Machine-learning estimates, not calculations

Formula & Theory & Remark & Ideal work of separation [J/m^2] \\
\hline
HoS (100) [Fm3̄m] on top of ZrH₂ (112) [I4/mmm] & ML-predicted r²SCAN+rVV10 & - & 1.42 \\
YH₂ (111) [Fm3̄m] on top of Zr₃O (112̄3) [R3̄c] & ML-predicted r²SCAN+rVV10 & - & 2.07 \\
Ag₅SbS₄ (010) [Cmc2₁] on top of Sr₂NI (101̄4) [R3̄m] & ML-predicted r²SCAN+rVV10 & - & 0.66 \\
PdTe₂ (0001) [P3̄m1] on top of Ir₄Si₅ (100) [P2₁/m] & ML-predicted r²SCAN+rVV10 & - & 1.25 \\
Hf₂Si (001) [I4/mcm] on top of NdOCl (001) [P4/nmm] & ML-predicted r²SCAN+rVV10 & this method failed a lab check: work of separation & 0.95 \\
YSi (010) [Cmcm] on top of Y₂C₃ (110) [I4̄3d] & ML-predicted r²SCAN+rVV10 & - & 1.93 \\
LaRhO₃ (001) [Pnma] on top of Si₃Ge (112) [P4̄m2] [diamond structure (110)] & ML-predicted r²SCAN+rVV10 & - & 3.37 \\
NaH (100) [Fm3̄m] on top of Rb₂PtC₂ (101̄0) [P3̄m1] & ML-predicted r²SCAN+rVV10 & - & 0.19 \\